Surrogate-model predictions

Compound  Functional  Work of separation [J m-2]
tetragonal Ta5Si3 (101) on a hexagonal Ti (10-10) substrate  surrogate r2SCAN+rVV10  4.63
Fm-3m Co2MnAl(100) on Pa-3 PdAs2(100)  surrogate r2SCAN+rVV10  2.83